Within ML-r2SCAN, SbHf on amorphous HfO2 (remark: a learned potential made the glass; this method failed a lab check) is found to have a gate electrode EWF of 3.66 eV.